CrSbF<sub>6</sub> (space group No. 148) was studied in ML-r2SCAN+U, where its formation energy equals -2.7 eV per atom.

Y<sub>4</sub>NiCr<sub>3</sub> (space group No. 25) was studied in ML-r²SCAN, where its rigidity modulus equals 26 GPa.

Within ML-r²SCAN, Rh<sub>3</sub>Al on top of a-HfO<sub>2</sub>, with 4.5 interfacial O atoms per nm² (remark: a learned potential made the glass) is found to have an unrelaxed work of separation of 3.1 J/m2.

O diffusion via vacancies in CrTa<sub>2</sub>O<sub>5</sub>N (space group No. 8) (ion charge: -2, path: the easiest) was studied in ML-r2SCAN+U on a learned potential's paths, where its diffusion energy barrier equals 1.1 eV.

Within ML-r2SCAN+rVV10 with HSE06 band edges, a P6/mmm AlB<sub>2</sub> (10-12) contact to I-42d AgGaS<sub>2</sub> (110) (remark: this method failed a lab check) is found to have a Φ<sub>Bn</sub> of 0.7 eV.

Tl<sub>2</sub>HfSi<sub>3</sub>O<sub>9</sub> (space group No. 43) (calculated at 300 K) was studied in ML-r2SCAN+U, where its isotopically pure lattice thermal conductivity equals 0.9 W/(m·K).

Within ML-r²SCAN, Mg<sub>2</sub>Ta<sub>2</sub>O<sub>7</sub> (space group No. 12) is found to have an estimated bandgap energy of 4.7 eV.

Within ML-r2SCAN with HSE06 band edges, a S dopant on a F site in lithium hexafluoroarsenate(V) (LiAsF<sub>6</sub>) (space group No. 148) (remark: further charges may be stable) is found to have a donor level (+/0) above E<sub>v</sub> of 3.8 eV.

Al3Nb2Ba15 (space group R3m) was studied in ML-r²SCAN, where its rigidity modulus equals 7 GPa.

Within ML-TASK, Zn<sub>2</sub>Si<sub>4</sub>SnAs<sub>8</sub> (space group No. 10) is found to have an estimated bandgap energy of 0.8 eV.

Within ML-r2SCAN+rVV10, K9YAs4S16 (space group P21212) is found to have a m<sub>e</sub>* of 1.3 m_0.

Within ML-r2SCAN with HSE06's shift, amorphous zirconium hafnium barium scandium oxide (Hf/(Zr+Hf+Ba+Sc) = 0.25, Ba/(Zr+Hf+Ba+Sc) = 0.15, Sc/(Zr+Hf+Ba+Sc) = 0.1) (remark: a learned potential made the glass; this method failed a lab check) is found to have an estimated E<sub>g</sub> (Tauc) of 5.3 eV.